Estimated by a model fitted to DFT

Within surrogate r²SCAN+rVV10, C2/m Nb6C5(021) on Fm-3m Cu(111) is found to have an interfacial work of separation of 2.79 J m-2.